Predictions of a model fitted to DFT for known or invented materials (not calculations)

ML-r2SCAN+rVV10 run on Ti-terminated Ti2AlC(0001) covered by Pt(001) finished: interfacial spacing d = 2.06 Å